Values estimated by a neural network (not calculations)

Q: What does ML-r2SCAN give for the point defect V_O (q = 0) in triclinic Be3Sr3Rb8O10 (space group P-1) (under oxygen-rich conditions)?
A: The formation energy E_f is 5.4 eV.

Q: What does ML-HSE06 give for trigonal SnH6O2Cl6 (space group P321)?
A: The estimated band gap is 4.2 eV.

Task: estimate the ML-r²SCAN+rVV10 with HSE06 band edges result for Pm-3m NbIr3(110) on Pm-3m LaAlO3(110) (remark: this method failed a lab check).
Answer: φ_Bn 1.3 eV

Task: estimate the ML-r²SCAN+U result for orthorhombic VY2SbO8 (space group Cmmm).
Answer: hole mass 2.3 m_e

Q: What does ML-r²SCAN+rVV10 give for monoclinic MnGe2Cl2 (space group C2/m)?
A: The m_e* is 0.4 m_e.

Q: What does ML-r2SCAN give for a Nb4N5/AlGaAs2(110) Schottky junction?
A: The specific interfacial energy is 1.6 J/m^2.

Q: What does ML-r2SCAN give for a monoclinic AlGaCa(111) slab (space group C2/m)?
A: The WF is 3.3 eV.

Task: estimate the ML-r²SCAN+rVV10 with HSE06 band edges result for the point defect H_i in tetragonal CdHg2MgTe4 (space group I-42m) (at the chemical potential limit most favorable to the defect) (remark: further charges may be stable).
Answer: formation energy (E_F = E_g/2) 1.5 eV

Q: What does ML-r²SCAN+rVV10 give for triclinic C13H14O7 (space group P-1)?
A: The estimated band gap is 3.1 eV.

Q: What does ML-r2SCAN give for glassy Ti64N36 (remark: a learned potential made the glass)?
A: The ΔE_f is -1.2 eV per atom.

Task: estimate the ML-r2SCAN result for an orthorhombic Fe2In3F3(113) slab (space group Fmm2).
Answer: specific surface energy 0.4 J/m^2

Q: What does ML-r2SCAN give for triclinic GaInTl2C4O12 (space group P-1)?
A: The m_e* is 1.5 m_e.

Q: What does ML-r²SCAN+rVV10 give for the point defect V_Al (q = 0) in tetragonal AlIn2Sb3 (space group I-4m2) (under aluminum-rich conditions)?
A: The formation energy E_f is 2.6 eV.

Q: What does ML-r2SCAN give for a rhombohedral LuNaSe2(10-14) slab (space group R-3m)?
A: The specific surface energy is 0.4 J/m^2.

Q: What does ML-r2SCAN give for a Nb3Te/InAlP2(001) Schottky junction?
A: The specific interfacial energy is 0.1 J/m^2.

Q: What does ML-r²SCAN+rVV10 give for glassy Ge59S22Te19 (remark: a learned potential made the glass)?
A: The mass density ρ_m is 4.7 g/cm^3.

Q: What does ML-r2SCAN give for TiVCo (space group Cmcm)?
A: The plasma energy is 3.8 eV.

Task: estimate the ML-r2SCAN result for the interface between Ti3Re and amorphous HfO2 (remark: a learned potential made the glass).
Answer: ideal work of separation with unrelaxed surfaces 3.8 J/m^2

Q: What does ML-r2SCAN give for orthorhombic BaMgO2 (space group Pna2_1) (T = 300 K)?
A: The κ_L (isotopically pure) is 2.8 W/(m·K).

Q: What does ML-r²SCAN+rVV10 give for the CoCl2 bilayer (remark: this method failed a lab check)?
A: The work of separation W_sep is 0.21 J/m^2.

Task: estimate the ML-r²SCAN+rVV10 result for glassy Hf0.94Al0.06O0.788N0.788 (remark: a learned potential made the glass).
Answer: mass density ρ_m 9.8 g/cm^3

Task: estimate the ML-r²SCAN with HSE06 band edges result for a TiZn2/Si(110) Schottky junction (remark: this method failed a lab check).
Answer: φ_Bn 0.3 eV

Q: What does ML-r²SCAN+rVV10 give for glassy 61.9Al2O3-30.5GeO2-7.6Ga2O3 (mol%) (remark: a learned potential made the glass)?
A: The ΔE_f is -2.8 eV per atom.

Task: estimate the ML-r²SCAN with HSE06 band edges result for an ErSi/α-Ga2O3(0001) Schottky junction (remark: this method failed a lab check; 4f levels left out).
Answer: φ_Bn 0.0 eV

Q: What does ML-r²SCAN+rVV10 give for the (01-1) surface of Na4S4O12·4H2O (space group P-1)?
A: The valence band maximum below the vacuum level is 7.2 eV.

Q: What does ML-r2SCAN give for amorphous Ni56Si44 oxide (remark: a learned potential made the glass)?
A: The dielectric constant κ (static) is 7.3.

Q: What does ML-r2SCAN give for monoclinic ordered Sc3.5In1.5N (space group P2_1/c)?
A: The shear modulus G is 59 GPa.

Q: What does ML-r2SCAN give for cubic RhAg14Ga2Zn2 (space group Fm-3m)?
A: The shear modulus G is 25 GPa.

Task: estimate the ML-HSE06 + SOC result for the In0.1875Al0.25Ga0.5625P/ZnxCd1−xSe (x = 0.9375) interface on a (001) Si substrate (remark: this method failed a lab check).
Answer: conduction band offset (second layer relative to the first layer) -0.1 eV

Q: What does ML-r²SCAN+rVV10 give for a dilute Co dopant in hexagonal carbon (space group P6_3/mmc)?
A: The ΔH_sol (elemental solute reference) is 5.3 eV.

Task: estimate the ML-HSE06 result for an orthorhombic ScZnRbTe3(010) slab (space group Cmcm) (from the bulk band edges).
Answer: valence band maximum below the vacuum level 2.9 eV

Q: What does ML-r2SCAN give for Ge and Ti on each other's sites in Zr2Ti3GeIr2 (space group Pmmm) (charge: 0)?
A: The swap energy ΔE_swap for two nearby atoms is 1.2 eV.